Estimates from a network trained on simulations for real and hypothetical materials.

K3Na3InAsSe8 (#33), (110) surface plane by ML-r²SCAN+rVV10 => ionisation energy 4.25 eV